Estimated by a model fitted to DFT

We ran surrogate r²SCAN+rVV10 on hexagonal Hf(0001)/tetragonal GeO2(110) (remark: this method failed a lab check: work of separation) and found that its work of separation is 3.38 J/m².
We ran surrogate r²SCAN+rVV10 on Ag(001) on TaB(111) (CrB structure) (remark: this method has passed no lab check, and failed one on pairs that react) and found that its work of separation is 2.71 J/m².
We ran surrogate r²SCAN+rVV10 on MoSi2-type OsAl2(001)/marcasite-type OsSb2(101) and found that its work of separation is 2.7 J/m².
We ran surrogate r²SCAN+rVV10 on cubic InAs(100)/tetragonal AgGaSe2(101) and found that its work of separation is 0.83 J/m².
We ran surrogate r²SCAN+rVV10 on oP10-CrB4(100)/orthorhombic Ir3Si4(100) and found that its work of separation is 4.06 J/m².
When Pb(001) on B-ended W2B(001) (CuAl2 structure) is calculated with surrogate r²SCAN+rVV10 (remark: this method has passed no lab check, and failed one on pairs that react), the work of separation is 1.43 J/m².
We ran surrogate r²SCAN+rVV10 on Pnma NiGe(001) on Fm-3m Th(110) and found that its work of separation is 3 J/m².
When P-3m1 Ag2F(10-10) on Fm-3m ThGe(100) is calculated with surrogate r²SCAN+rVV10, the work of separation is 2.23 J/m².